Values estimated by a neural network for real and hypothetical materials

## F-43m BeS(100) on Fm-3m CaTe(100)
ML-r2SCAN+rVV10 results
remark: this method failed a lab check
work of separation: 0.67 J/m²

## P21 Te2O5(001) on Pca21 HfO2(100)
ML-r2SCAN+rVV10 results
remark: this method failed a lab check
work of separation: 1.73 J/m²

## zinc-blende InN(110) with a trigonal Sm2O2S(0001) overlayer
ML-r2SCAN+rVV10 results
remark: this method failed a lab check
work of separation: 1.27 J/m²

## cubic SrTiO3(100) with an orthorhombic SrZnO2(001) overlayer
ML-r2SCAN+rVV10 results
remark: this method failed a lab check
work of separation: 2.03 J/m²

## cubic BaF2(110) with an orthorhombic ScAlN2(010) [wurtzite (10-10)] overlayer
ML-r2SCAN+rVV10 results
remark: this method failed a lab check
work of separation: 1.07 J/m²

## orthorhombic GeS(100) with a tetragonal TmOI(001) overlayer
ML-r2SCAN+rVV10 results
remark: this method failed a lab check
work of separation: 0.27 J/m²

## P-3m1 Ni2In3(01-11) on Cmcm InPO4(010)
ML-r2SCAN+rVV10 results
remark: this method failed a lab check
work of separation: 1.13 J/m²

## rhombohedral Pd20Te7(11-20) with a fcc Pd(100) overlayer
ML-r2SCAN+rVV10 results
remark: this method failed a lab check
work of separation: 2.90 J/m²